- PdMnTiS<sub>4</sub> in Cm, monoclinic: ML-hybrid DFT (HSE06) predicted energy gap 0.00 eV